# Estimates from a network trained on simulations for materials that may not exist (not simulated directly)

[ML-DFT-HSE06] RbTl5Br6 [C2/m, no. 12]: predicted band gap = 3.28 eV
[ML-r2SCAN+U] CsBa2V2O7Cl [R3m, no. 160]: hole mass = 6.3 m_e
[ML-r2SCAN+rVV10 with HSE06 band edges] ML GeS/Ru(10-11) interface (remark: this method failed a lab check): electron barrier = 0.79 eV
[ML-DFT-HSE06] CaYGaGeO6 [Pc, no. 7]: static permittivity = 17.9